Crystal & Space group & Functional & Hyperbolic bandwidth [eV] \\
\hline
La2RhIn & Pnma & ML-r2SCAN & 0.00 \\